Estimated by a model fitted to DFT

With ML-predicted HSE06, we obtain for interstitial Co next to interstitial Li in monoclinic HfO2 [P21/c] (remark: shallow levels aren't counted) a (0/2−) defect level above the top of the valence band of 5.57 eV.
With ML-predicted HSE06, we obtain for Mn on Al's site next to O on N's site in wurtzite AlN [P63mc] (remark: shallow levels aren't counted) a (1−/2−) defect level above the top of the valence band of 5.53 eV.
Calculations on C on Al's site next to Sn on Al's site in alpha-Al2O3 [R-3c] with ML-HSE06 (remark: shallow levels aren't counted) yield a (1+/0) defect level above the top of the valence band of 4.43 eV.
With ML-estimated HSE06, we obtain for the Mg_Ga-Cu_i associate in β-Ga2O3 [C2/m, monoclinic] (remark: shallow levels aren't counted) a (1+/0) defect level above the top of the valence band of 2.38 eV.
Calculations on Sc incorporated on the C sublattice complexed with a vanadium interstitial in 4H-SiC with ML-HSE06 (remark: shallow levels aren't counted) yield a (3+/2+) defect level above the top of the valence band of 0.3 eV.